A machine-learned model estimated all of the following values to approximate the stated functional; they are not calculations or measurements. Some random noise has been added.

Applied to a complex of one Br atom in place of a host O atom and Ta at an interstitial site at nearest-neighbour separation in θ-Al2O3, surrogate HSE06 gives the pairing energy (isolated neutral defects minus neutral pair, positive if bound) as about -1.67 eV.
The surrogate r2SCAN value of the relaxed adhesion energy (work per area to split the interface, minimized over which surface keeps the impurity) for Ru(0001) in contact with PbO(001) (litharge structure) across an interface containing 10.5 atoms of C per square nanometre (remark: not checked against measurements) is 0.1 J/m².
Question: For the N_O substitutional defect immediately neighbouring a single Co interstitial in Ga2O3 (C2/m), what is the pair binding energy (energy of the isolated neutral defects minus that of the neutral pair) in surrogate HSE06? Answer: 3.3 eV.
Surrogate r2SCAN predicts the relaxed separation work (lower of the values for leaving the impurity on the film or on the substrate) for the TiN(001)/Ta2C(01-11) (anti-CdI2 structure) junction incorporating C at a dose of 5.7e14 cm^-2 (remark: not checked against measurements) to be about 1.3 J/m².
The surrogate r2SCAN result for the segregation energy (dopant energy at the best interface site minus that inside the semiconductor) of the Ru (hcp)/Si(111) interface with Be substituting for Si (remark: an idealized interface) is about -2.2 eV.
Density functional theory with surrogate HSE06 puts the binding energy (cost of moving the two defects far apart, all species neutral) for Cl at an interstitial site and an interstitial Co atom in adjacent positions in the zinc-blende ZnSe lattice at 2.47 eV.
Checked the surrogate HSE06 binding energy (cost of moving the two defects far apart, all species neutral) for a complex of the C_Te substitutional defect and a single Si atom replacing Te at nearest-neighbour separation in zinc-blende ZnTe and got about 0.31 eV.
Note that the surrogate HSE06 neutral-state binding energy for a defect pair in germanium with an extra Mn atom between lattice sites next to the P-on-Ge substitution is 0.9 eV.
With exchange and correlation described by surrogate HSE06, the binding energy of the added interstitial for Ta at an interstitial site added to a vacancy decorated with four N on adjacent substitutional sites in germanium (remark: all defects neutral) is about 4.2 eV.
Our surrogate HSE06 estimate of the neutral-state binding energy for the Si-on-O substitution and interstitial Ag on neighbouring sites in In2O3 is 1.64 eV.
For the Pt_i defect as a nearest neighbour of interstitial vanadium in wurtzite ZnO, the pair binding strength (energy by which the neutral pair lies below its separate neutral constituents) at the surrogate HSE06 level of theory is 1.8 eV.
The entry for the K(110)/YB6(111) (calcium hexaboride structure) boundary decorated with O at a dose of 4.2e14 cm^-2 (remark: this method has passed no lab check, and failed one on pairs that react) records the surrogate r2SCAN+rVV10 relaxed work of separation (cost per unit area of detaching the film, with the impurity on the more favourable face) as 1.4 J/m2.
